Estimates for ideal, clean interfaces

orthorhombic strontium stannate (001)/cubic rubidium chloride (110) junction / ML-r2SCAN+rVV10 / work of separation: 0.56 J/m²
B2 YAg(111)/rhombohedral Zr3O(0001) junction / ML-r2SCAN+rVV10 / work of separation: 2.78 J/m²